Approximate values: calculated results with some random noise added.

Our approximate r²SCAN+rVV10 with HSE06 band edges estimate of the CBO (MoSeTe relative to WSTe) for MoSeTe on WSTe is -0.49 eV.
If you need the VBO (Bi2SiO5 relative to ZnS) for a Bi2SiO5(100) [Cmc21]/ZnS(100) [F-43m] stack, approximate r²SCAN+rVV10 with HSE06 band edges gives about -1.58 eV.
Method: approximate HSE06 with spin–orbit coupling; property: VBO (Al0.75Ga0.25As relative to In0.625Al0.375As0.375P0.625); structure: the AlGaAs (Al content 75%)–In0.625Al0.375As0.375P0.625 heterointerface, (001) orientation, at the in-plane lattice constant of GaAs; value: about -0.21 eV.
According to approximate r²SCAN (VASP, relaxed), the change in electron barrier height (ΔΦB,n) for P in a void of the film (site 2, with 1 Ti and 4 Si as neighbours) at a contact of amorphous Ti0.50Si0.50 on Si, sample 1 equals about 0.0 eV.
If you need the mean segregation energy ΔE_seg per point defect for the Ru (10-11) grain boundary with C segregated to interstitial sites 1 and 3, approximate HSE06 (VASP, on a learned potential's structure, coarse mesh) gives -0.70 eV.
In this work, the E_seg (from bulk Si) for substitutional Te on Ge or Si sites at the Si0.5Ge0.5/Si(001) interface (1.69×10¹⁴ per cm²) (remark: the alloy is an ordered stand-in) at the approximate DFT (r2SCAN) level is about -0.01 eV.
Entry for the In0.5625Al0.4375As0.875Sb0.125–Al0.875Ga0.125As0.3125Sb0.6875 heterointerface, (001) orientation, at the in-plane lattice constant of InAs0.3125P0.6875: approximate HSE06 with spin–orbit coupling VBO (In0.5625Al0.4375As0.875Sb0.125 relative to Al0.875Ga0.125As0.3125Sb0.6875) = about -0.58 eV.
For a system consisting of MoN(10−11) covered by Rh(001), the approximate r²SCAN+rVV10 work of separation is about 4.3 J/m².
Density functional theory with approximate DFT (r2SCAN) puts the unrelaxed Wad for the crystalline TaZrN2/amorphous Al2O3 interface (remark: a learned potential made the glass) at about 1.13 J/m².
Based on approximate HSE06 with spin–orbit coupling, the VBO (Al0.75Ga0.25Sb relative to GaAs0.25Sb0.75) for the AlGaSb (Al content 75%)–GaAsSb (Sb content 75%) heterointerface, (001) orientation, at the in-plane lattice constant of InAs0.625P0.375 is estimated at -0.23 eV.
